Approximate values: calculated results with some random noise added.

Here the complex binding energy (energy released on pairing) for Hf_Al[−] + Mg_Al[−] ⇌ (Hf_Al-Mg_Al)[2−] for the hafnium-magnesium pair (Hf_Al–Mg_Al) in θ-aluminum oxide (C2/m) is given by approximate PBE0 as -0.2 eV.
The ΔEc (top layer relative to the bottom layer) obtained with approximate r2SCAN+rVV10 with HSE06 band edges for the 2D heterostructure YOBr/GeBi2Te4 is 2.6 eV.
The approximate r2SCAN+rVV10 with HSE06 band edges ΔEc (film relative to the substrate) for InGaN2(100) [wurtzite (11-20)] on top of hexagonal CuAlO2(10-10) is about -0.7 eV.
What does approximate r2SCAN (Ansatz, on a learned potential's structure, mesh ang: 32) give for the E_seg per defect of the Σ11(332) Cu GB co-doped with S at the small-volume substitutional site and O at interstitial position 1? -1.0 eV.
This section concerns a phosphorus atom occupying a silicon lattice site (P_Si) in α-quartz silicon dioxide, whose metastable (+/0) donor level below the conduction band in approximate HSE06 is 1.70 eV.
The short answer is that the approximate r2SCAN (Ansatz, on a learned potential's structure, mesh ang: 32) E_seg per defect for a (10-12) grain boundary in Ru with C in hole 3 and S for its tight atom is -1.20 eV.
Using approximate r2SCAN+rVV10 with HSE06 band edges, we find that the ΔEc (film relative to the substrate) for cubic La2O3(110) on top of GaP(110) is 0.3 eV.
In approximate r2SCAN (VASP, on a learned potential's structure, cutoff ev: 450, mesh ang: 32, semicore: True), the E_seg per defect associated with a Ru (10-13) GB with C segregated to interstitial site 1 and O to interstitial site 2 is -0.7 eV.
For the titanium-hydrogen pair (Ti_Hf–H_i) in o-hafnia (Pca21), approximate HSE06 gives the complex binding energy (energy released on pairing) for Ti_Hf[0] + H_i[+] ⇌ (Ti_Hf-H_i)[+] as about 0.2 eV.
Approximate HSE06 + SOC puts the segregation energy with respect to a bulk site for the In-for-Si substitution at plane 2, site 1 (4-fold coordinated by Si) in a-Ti0.62Si0.38-on-Si contact sample 1 at about -0.91 eV.
Based on approximate HSE06, the metastable (0/−) acceptor level above the valence band for La on Hf's site next to N on O's site in HfZrO4 (Pc, an ordered alloy) is estimated at 2.76 eV.
Result for the hydrogen-hydrogen pair (H_i–H_i) in ordered Hf0.5Zr0.5O2 (Pc, ordered alloy), approximate HSE06 level, complex binding energy (energy released on pairing) for Fermi level at the host's own trapped hole's level: -0.4 eV.
At the approximate r2SCAN (VASP, on a learned potential's structure, cutoff ev: 450, mesh ang: 32) level, the E_seg per defect for a Σ5 twist (100) grain boundary in Cu with C in hole 1 and S for its tight atom is about -0.40 eV.
